GeH2O in Pmmn by ML-r²SCAN+rVV10 → formation enthalpy -0.61 eV atom⁻¹